Surrogate-model predictions for known or invented materials.

Task: estimate the ML-r2SCAN+rVV10 with HSE06 band edges result for Br on Te's site in Au3NbTe4 (space group P-43m) (remark: further charges may be stable).
Answer: ε(+/0) − E_v 0.9 eV

Q: What does ML-r2SCAN+U give for FeGaRh2O6 (space group R3, No. 146)?
A: The effective mass (holes) is 5 m_e.

Task: estimate the ML-r2SCAN+rVV10 with HSE06 band edges result for a fcc Cu (100) contact to stannite-type Cu2CdGeTe4 (001) (remark: this method failed a lab check).
Answer: Φ_Bn 0.2 eV

Task: estimate the ML-DFT-r2SCAN result for Ca2AlNbSe6 (space group Pmmn, No. 59).
Answer: static k value 21

Q: What does ML-r2SCAN on a learned potential's paths give for Si migration by the vacancy mechanism in HfSi2 (space group Cmcm) (path: the easiest)?
A: The barrier height for migration is 0.3 eV.

Q: What does ML-r2SCAN+rVV10 give for the (001) facet of SiBr2F2 (space group C2/c, No. 15)?
A: The ionisation energy is 7.9 eV.

Q: What does ML-r2SCAN+rVV10 give for monolayer ZrS2 on CoSi2(110)?
A: The ideal work of separation (unrelaxed) is 0.8 J/m^2.

Q: What does ML-r2SCAN+rVV10 give for bilayer NbTe4I (remark: this method failed a lab check)?
A: The separation work is 0.28 J/m^2.

Task: estimate the ML-DFT-r2SCAN result for titanium in hexagonal close-packed cobalt at 550 K.
Answer: segregation free energy at grain boundaries (ΔF_seg) -0.3 eV

Task: estimate the ML-DFT-r2SCAN result for the (103) facet of LaMg7Ag5 (space group Imm2, No. 44).
Answer: surface energy 0.9 J/m^2

Q: What does ML-DFT-r2SCAN give for Ba2Sr3Mg4 (space group P-3m1, No. 164)?
A: The estimated energy band gap is 0.0 eV.

Task: estimate the ML model of the study of a defect (r2SCAN, against HSE06's band edges, with one trapped carrier's self-interaction removed) result for Al_Sc in MgScAlO4 (space group P4122, No. 91) (remark: further charges may be stable).
Answer: E_form (mid-gap Fermi level, growth conditions favoring the defect) 0.2 eV

Task: estimate the ML-DFT-HSE06 result for CaBiCuS3 (space group P21/m, No. 11).
Answer: estimated energy band gap 1.9 eV

Q: What does ML-DFT-r2SCAN give for the HfSiO4–RuTi interface, with 4.5 O/nm² at the interface (remark: a learned potential made the glass; this method failed a lab check)?
A: The effective metal work function is 4.4 eV.

Q: What does ML-r2SCAN+D4 give for the (0001) facet of Sc3As2Rh (space group P6/mmm, No. 191)?
A: The surface energy is 1.3 J/m^2.

Q: What does ML-DFT-r2SCAN give for Zr2TaTi2NbMo2W (space group Cmmm)?
A: The modulus of elasticity in shear is 41 GPa.

Q: What does ML-DFT-r2SCAN give for Ca3WN4 (space group Pnma, No. 62)?
A: The formation energy from the elements is -1.2 eV per atom.

Q: What does ML-r2SCAN+rVV10 with HSE06 band edges give for an olivine-type BeAl2O4 (010)/ferroelectric orthorhombic HfO2 (110) stack?
A: The barrier height for holes going from BeAl2O4 to HfO2 is -0.6 eV.

Q: What does ML-DFT-r2SCAN give for the (001) facet of Yb3Zr8Mo16O18 (space group I4/m, No. 87)?
A: The WF is 2.9 eV.

Q: What does ML-DFT-r2SCAN give for HfVRe2 (space group Fm-3m, No. 225)?
A: The modulus of elasticity in shear is 110 GPa.

Q: What does ML-DFT-r2SCAN give for Na8Pa2Ni3Ru3F38 (space group R-3, No. 148)?
A: The effective mass of electrons is 34 m_e.

Task: estimate the ML-DFT-r2SCAN result for the Lu5Si3/InAs (001) contact.
Answer: interfacial energy -0.6 J/m^2

Task: estimate the ML-r2SCAN with HSE06 band edges result for ScPd on BeTe(110) (remark: this method failed a lab check).
Answer: Φ_Bn 1.4 eV

Q: What does ML-DFT-r2SCAN give for the (001) facet of CaNb(AsO4)2 (space group C2/m, No. 12) (from the bulk band edges)?
A: The ionisation energy is 3.4 eV.

Task: estimate the ML-DFT-r2SCAN result for Cs2Sr(CO3)2 (space group P-1, No. 2).
Answer: effective mass of electrons 0.7 m_e

Q: What does ML-RPBE give for the (101) surface of Sc4Ru3Ir (space group I4/mmm)?
A: The RPBE ΔE_ads(*Cl) is -2.2 eV.

Q: What does ML-r2SCAN+rVV10 give for amorphous C0.45Si0.31Au0.13O0.11 (ρ = 2.592 g/cm³) (remark: a learned potential made the glass)?
A: The Young modulus is 184 GPa.

Q: What does an ML model of the study of adsorption in HSE06 (starting from r2SCAN's structures) give for the (0001) facet of Sc2GeN (space group P63/mmc, No. 194)?
A: The ΔE_ads(CO) at the HSE06 level is -2.9 eV.

Q: What does ML-DFT-r2SCAN give for the CuGa2/β-Ga2O3 (100) contact?
A: The interfacial energy is 1.3 J/m^2.

Q: What does ML-r2SCAN with HSE06 band edges give for Sc_Ce in CeO2 (space group Fm-3m, No. 225) (at the chemical potential limit most favorable to the defect) (remark: further charges may be stable)?
A: The formation energy with the Fermi level at midgap is 1.5 eV.

Task: estimate the ML-r2SCAN+U result for MgNi8Co3(PO4)8 (space group P1, No. 1).
Answer: estimated energy band gap 3.4 eV

Task: estimate the ML-DFT-r2SCAN result for the ZrO2–crystalline Bi3Cr interface, with 4.5 O/nm² at the interface (remark: a learned potential made the glass).
Answer: work of separation W_sep without relaxation 2.0 J/m^2